Estimated by a model fitted to DFT

the Ta₂Se(001)/RuAl₂(001) interface was studied in estimated r2SCAN+rVV10 (remark: this method failed a lab check: work of separation), where its work of separation equals 0.77 J/m².
the CaIn₂P₂(10-12)/Sr₃Ti₂O₇(001) interface was studied in estimated r2SCAN+rVV10, where its work of separation equals 0.99 J/m².
Within estimated r2SCAN+rVV10, the SnO(001)/Ba₂OTe(001) interface is found to have a work of separation of 0.29 J/m².
Within estimated r2SCAN+rVV10, the tetragonal YSi₂(001)/VB₂(10-11) interface is found to have a work of separation of 2.49 J/m².
the ScGe(010)/Tl(0001) interface was studied in estimated r2SCAN+rVV10, where its work of separation equals 1.17 J/m².
Within estimated r2SCAN+rVV10, the PrPt₂(100)/InGaP₂(112) [zincblende (110)] interface (remark: this method failed a lab check: work of separation) is found to have a work of separation of 2.21 J/m².
Within estimated r2SCAN+rVV10, P63/mmc Zr3Al3C5(0001) on P63mc ZnO(0001)A (remark: this method failed a lab check: work of separation) is found to have a work of separation of 4.67 J/m².
the ScTe(10-10)/Fe(111) interface was studied in estimated r2SCAN+rVV10, where its work of separation equals 2.06 J/m².
Within estimated r2SCAN+rVV10, the Cu₂ZnGeS₄(103)/TcP₃(100) interface is found to have a work of separation of 0.98 J/m².
Within estimated r2SCAN+rVV10, the Ni₃Ge(110)/Cu₂O(110) interface (remark: this method failed a lab check: work of separation) is found to have a work of separation of 3.02 J/m².
P63/mmc Re(10-10) on Amm2 BaTiO3(010) was studied in estimated r2SCAN+rVV10 (remark: this method failed a lab check: work of separation), where its work of separation equals 1.52 J/m².
the SrPd₂(111)/SrF₂(111) interface was studied in estimated r2SCAN+rVV10 (remark: this method failed a lab check: work of separation), where its work of separation equals 0.52 J/m².
the Ti₅Si₃(10-10)/Ta(100) interface was studied in estimated r2SCAN+rVV10, where its work of separation equals 4.21 J/m².
Within estimated r2SCAN+rVV10, Pm-3m HfRu(111) on Cmcm Nb2B3(111) is found to have a work of separation of 4.22 J/m².
Within estimated r2SCAN+rVV10, the In(110)/Cu₂HgGeS₄(110) interface (remark: this method failed a lab check: work of separation) is found to have a work of separation of 1 J/m².
the PdCoO₂(01-15)/SrCuAs(0001) interface was studied in estimated r2SCAN+rVV10 (remark: this method failed a lab check: work of separation), where its work of separation equals 1.71 J/m².
Within estimated r2SCAN+rVV10, the ScB₁₂(100)/Sr(0001) interface is found to have a work of separation of 2.35 J/m².
Pm-3m YMg(100) on Pm-3m Ni3Si(110) was studied in estimated r2SCAN+rVV10, where its work of separation equals 3.97 J/m².
the Zr₃AlN(001)/CoGa₃(100) interface was studied in estimated r2SCAN+rVV10, where its work of separation equals 2.89 J/m².
Within estimated r2SCAN+rVV10, the Cr(110)/Nb₃Si₂(110) interface is found to have a work of separation of 4.15 J/m².
Within estimated r2SCAN+rVV10, Co(0001) on BaWO4(001) (scheelite structure) (remark: this method failed a lab check: a work of adhesion's change between two substrates) is found to have a work of separation of 0.76 J/m².
the Ir₃Si₄(100)/Ir(111) interface was studied in estimated r2SCAN+rVV10, where its work of separation equals 4.18 J/m².
TiN(001) on Sc-ended ScB2(11−21) (aluminium diboride structure) was studied in estimated r2SCAN+rVV10 (remark: this method has passed no lab check, and failed one on pairs that react), where its work of separation equals 1.35 J/m².
the ZnTiO₃(0001)/CaF₂(111) interface was studied in estimated r2SCAN+rVV10, where its work of separation equals 0.57 J/m².
the CuAl(11-2)/CdF₂(110) interface was studied in estimated r2SCAN+rVV10 (remark: this method failed a lab check: work of separation), where its work of separation equals 1.38 J/m².
Within estimated r2SCAN+rVV10, the Nd(0001)/Zr₂Ni(101) interface is found to have a work of separation of 2.66 J/m².
Within estimated r2SCAN+rVV10, the Mo(100)/TaRu(110) interface is found to have a work of separation of 5.31 J/m².
Within estimated r2SCAN+rVV10, the Nb₃B₄(001)/FeRh(110) interface is found to have a work of separation of 3.9 J/m².
the CaSb₂O₆(10-12)/AlN(11-20) interface was studied in estimated r2SCAN+rVV10, where its work of separation equals 2.32 J/m².
Within estimated r2SCAN+rVV10, the V₃Si(100)/ThSe(100) interface is found to have a work of separation of 2.13 J/m².
Within estimated r2SCAN+rVV10, the Ti₃InN(100)/ThNi₂(10-11) interface is found to have a work of separation of 3.06 J/m².
the Ar(110)/RbCl(110) interface was studied in estimated r2SCAN+rVV10, where its work of separation equals 0.08 J/m².